# Predictions of a model fitted to DFT for known or invented materials (not calculations)

[ML-r2SCAN] Mo3Ta/a-HfSiO4 gate stack (remark: a learned potential made the glass): work of separation with slabs frozen at the interface geometry = 1.87 J/m²
[ML-r2SCAN] Pd5SiSb2 (Pnma, orthorhombic): G-modulus = 31.5 GPa
[ML-r2SCAN] Gd3Zr2Ru6Rh2Au (P3m1), neutral Rh vacancy, Rh-rich: formation energy E_f = 1.90 eV
[ML-r2SCAN] copper cadmium zinc oxide (Cu2CdZnO4) (C2/c, monoclinic), (11-1) facet: surface formation energy = 0.90 J/m²
[ML-r2SCAN+rVV10] iron indium phosphide (FeIn2P3) (Cc, monoclinic), (010) facet: ionization energy = 5.20 eV
[ML-r2SCAN+rVV10] amorphous Ta0.59Si0.41O2.295 (remark: a learned potential made the glass): mass per unit volume = 5.37 g cm⁻³
[ML-HSE06] LaYCr2W2O12 (P-31c, trigonal): high-frequency dielectric constant = 4.44
[ML-HSE06] yttrium niobium nitride (YNb3N6) (P2_1/m, monoclinic), N vacancy (remark: further charges may be stable): trap level Et − Ev (+/0) = 1.28 eV
[ML-r2SCAN+rVV10 with HSE06 band edges] interface between Ni(001) and Li2O(110): Schottky barrier to the conduction band = 3.47 eV
[ML-r2SCAN] chromium palladium sulfide (Cr3PdS) (Cmcm, orthorhombic): G-modulus = 44.2 GPa
[ML-r2SCAN] Zr2V4Al3N3 (C2/c): room-temperature resistivity = 78 μΩ·cm
[ML-r2SCAN] amorphous Ga0.65Al0.35OxNy (N/(N+O) = 0.16) (remark: a learned potential made the glass): form. energy = -2.26 eV/atom